ML estimates for possibly hypothetical materials (not simulated directly):

Calculations on CoHfO6Sr2 [No. 225] with ML-r2SCAN+U yield a lattice vibrational free energy at 100 K of 57.9 meV/atom.
With ML-r²SCAN, we obtain for N3Pt2Ta4 [No. 194] an upper limit of the phonon spectrum of 681 cm⁻¹.
Calculations on Au2Ca2GaPt2Zr [No. 59] with ML-r²SCAN yield an average interband dielectric loss factor ε″ over the 800–2500 nm band of 32.8.
Calculations on Cu3InSr2 [No. 69] with ML-r²SCAN yield an ε″ (interband, 5 eV) of 3.09.